Machine-learning estimates, not calculations

[ML-predicted HSE06] 4H-SiC [P63mc], interstitial Cr atom and an extra N atom between lattice sites side by side: binding energy for Cr_i(+1) + N_i(0) → Cr_i–N_i(+1) = 2.16 eV
[estimated HSE06] monoclinic HfO2, 1NN complex of P at a site normally held by Hf with Sn occupying one Hf site: binding energy of the complex formed via P_Hf(-3) + Sn_Hf(-2) → P_Hf–Sn_Hf(-5) = -0.45 eV